Calculated results with some random noise added

wurtzite GaN, In$_{Ga}$–Mg$_{Ga}$ center
functional: approximate HSE
complex binding energy (energy released on pairing) for In$_{Ga}^{0}$ + Mg$_{Ga}^{-1}$ ⇌ (In$_{Ga}$-Mg$_{Ga}$)$^{-1}$: -0.23 eV

monoclinic ZrO2 (P21/c), Al on Zr's site next to Y on Zr's site
functional: approximate HSE
complex binding energy (energy released on pairing) for n-type limit, E$_F$ = E$_c$: -0.16 eV

HfZrO4 (Pc), Al on Hf's site next to Sr on Hf's site, an ordered alloy
functional: approximate HSE
complex binding energy (energy released on pairing) for n-type limit, E$_F$ = E$_c$: 0.27 eV

alpha-quartz GeO$_2$, F$_{O}$–V$_{Ge}$ center
functional: approximate HSE
remark: a lower state of F_O–v_Ge(+2) may be missing; F_O–v_Ge can rearrange into a lower defect; v_Ge can rearrange into a lower defect
complex binding energy (energy released on pairing) for F$_{O}^{+1}$ + V$_{Ge}^{0}$ + h⁺ ⇌ (F$_{O}$-V$_{Ge}$)$^{+2}$: 4.69 eV

monoclinic HfO$_2$ (P2$_1$/c), F$_{O}$–Mg$_{Hf}$ center
functional: approximate HSE
complex binding energy (energy released on pairing) for F$_{O}^{+1}$ + Mg$_{Hf}^{-2}$ ⇌ (F$_{O}$-Mg$_{Hf}$)$^{-1}$: 0.88 eV

bixbyite In$_2$O$_3$ (Ia$\bar{3}$), Al$_{In}$–Mo$_{In}$ center
functional: approximate HSE
complex binding energy (energy released on pairing) for Fermi level at the host's own trapped hole's level: 0.14 eV

diamond cubic Si (Fd$\bar{3}$m), Se$_{Si}$–N$_{i}$ center
functional: approximate HSE
complex binding energy (energy released on pairing) for Se$_{Si}^{+1}$ + N$_{i}^{0}$ ⇌ (Se$_{Si}$-N$_{i}$)$^{+1}$: 1.47 eV

zinc-blende BN, H$_{i}$–H$_{i}$ center
functional: approximate HSE
complex binding energy (energy released on pairing) for H$_{i}^{+1}$ + H$_{i}^{+1}$ ⇌ (H$_{i}$-H$_{i}$)$^{+2}$: -0.54 eV

alpha-quartz SiO$_2$ (P3$_2$21), C$_{O}$–Ge$_{Si}$ center
functional: approximate HSE
remark: C_O–Ge_Si(+3) can rearrange into a lower defect; C_O–Ge_Si(+3) has rearranged away from the named sites; C_O–Ge_Si(+3) may not be converged; C_O–Ge_Si can rearrange into a lower defect; the host may rearrange around C_O–Ge_Si(+3)
complex binding energy (energy released on pairing) for p-type limit, E$_F$ = E$_v$: 2.09 eV

wurtzite AlN (P63mc), Ge on Al's site next to Mg on Al's site
functional: approximate HSE
complex binding energy (energy released on pairing) for E$_F$ = E$_v$ + E$_g$/2: 0.87 eV

hexagonal La2O3 (P-3m1), F on O's site next to a vacancy of La
functional: approximate HSE
remark: the host may rearrange around F_O–v_La(+1); F_O–v_La can rearrange into a lower defect; the host may rearrange around v_La(0)
complex binding energy (energy released on pairing) for F$_{O}^{+1}$ + V$_{La}^{0}$ ⇌ (F$_{O}$-V$_{La}$)$^{+1}$: -0.18 eV

zinc-blende GaAs (F$\bar{4}$3m), B$_{Ga}$–Be$_{Ga}$ center
functional: approximate HSE
complex binding energy (energy released on pairing) for p-type limit, E$_F$ = E$_v$: -0.42 eV

rhombohedral LaAlO$_3$, F$_{O}$–H$_{i}$ center
functional: approximate HSE
complex binding energy (energy released on pairing) for F$_{O}^{+1}$ + H$_{i}^{+1}$ ⇌ (F$_{O}$-H$_{i}$)$^{+2}$: 0.08 eV

2H-MoS$_2$, F$_{S}$–P$_{S}$ center
functional: approximate HSE
complex binding energy (energy released on pairing) for neutral pair from neutral constituents: 1.11 eV

3C-SiC (F$\bar{4}$3m), B$_{C}$–H$_{i}$ center
functional: approximate HSE
complex binding energy (energy released on pairing) for B$_{C}^{0}$ + H$_{i}^{+1}$ ⇌ (B$_{C}$-H$_{i}$)$^{+1}$: 1.3 eV

β-Si3N4 (P63/m), Hf on Si's site next to a vacancy of N
functional: approximate HSE
complex binding energy (energy released on pairing) for Hf$_{Si}^{0}$ + V$_{N}^{+1}$ ⇌ (Hf$_{Si}$-V$_{N}$)$^{+1}$: 1.11 eV

beta-Ga$_2$O$_3$ (C2/m), N$_{O}$–S$_{O}$ center
functional: approximate HSE
complex binding energy (energy released on pairing) for N$_{O}^{+1}$ + S$_{O}^{+2}$ ⇌ (N$_{O}$-S$_{O}$)$^{+3}$: 1.36 eV

cubic CaF$_2$, F$_{i}$–H$_{i}$ center
functional: approximate HSE
complex binding energy (energy released on pairing) for F$_{i}^{-1}$ + H$_{i}^{+1}$ ⇌ (F$_{i}$-H$_{i}$)$^{0}$: 1.37 eV

cubic Sc$_2$O$_3$, F$_{O}$–Si$_{Sc}$ center
functional: approximate HSE
complex binding energy (energy released on pairing) for F$_{O}^{+1}$ + Si$_{Sc}^{-1}$ ⇌ (F$_{O}$-Si$_{Sc}$)$^{0}$: 0.72 eV

CuAu-I ordered InGaAs$_2$, V$_{As}$–V$_{Ga}$ center, modeled as an ordered alloy
functional: approximate HSE
remark: v_Ga can rearrange into a lower defect
complex binding energy (energy released on pairing) for n-type limit, E$_F$ = E$_c$: 1.84 eV

cubic diamond (C), As$_{C}$–As$_{C}$ center
functional: approximate HSE
remark: As_C–As_C(0) has rearranged away from the named sites; the host may rearrange around As_C–As_C(0); As_C–As_C(0) may not be converged
complex binding energy (energy released on pairing) for neutral pair from neutral constituents: 1.21 eV

alpha-Al2O3 (R-3c), C on O's site next to La on Al's site
functional: approximate HSE
complex binding energy (energy released on pairing) for C$_{O}^{0}$ + La$_{Al}^{0}$ ⇌ (C$_{O}$-La$_{Al}$)$^{0}$: 0.53 eV

zinc-blende CdTe, As$_{Te}$–Cl$_{Te}$ center
functional: approximate HSE
remark: the host may rearrange around As_Te–Cl_Te(+2); the host may rearrange around As_Te(+1)
complex binding energy (energy released on pairing) for As$_{Te}^{+1}$ + Cl$_{Te}^{+1}$ ⇌ (As$_{Te}$-Cl$_{Te}$)$^{+2}$: 0.34 eV

zinc-blende AlAs, V$_{Al}$–H$_{i}$ center
functional: approximate HSE
remark: v_Al–H_i can rearrange into a lower defect; v_Al can rearrange into a lower defect
complex binding energy (energy released on pairing) for V$_{Al}^{-2}$ + H$_{i}^{+1}$ ⇌ (V$_{Al}$-H$_{i}$)$^{-1}$: 2.7 eV

rock-salt MgO, Ga$_{Mg}$–Ga$_{Mg}$ center
functional: approximate HSE
complex binding energy (energy released on pairing) for Ga$_{Mg}^{-1}$ + Ga$_{Mg}^{+1}$ ⇌ (Ga$_{Mg}$-Ga$_{Mg}$)$^{0}$: 0.3 eV

hafnon (HfSiO$_4$), B$_{Si}$–N$_{O}$ center
functional: approximate HSE
complex binding energy (energy released on pairing) for n-type limit, E$_F$ = E$_c$: -0.95 eV

cuprite Cu$_2$O, N$_{O}$–N$_{O}$ center
functional: approximate HSE
complex binding energy (energy released on pairing) for N$_{O}^{-1}$ + N$_{O}^{-1}$ ⇌ (N$_{O}$-N$_{O}$)$^{-2}$: -0.26 eV

wurtzite BeO, B$_{Be}$–F$_{O}$ center
functional: approximate HSE
remark: B_Be–F_O can rearrange into a lower defect
complex binding energy (energy released on pairing) for B$_{Be}^{0}$ + F$_{O}^{+1}$ ⇌ (B$_{Be}$-F$_{O}$)$^{+1}$: 1.13 eV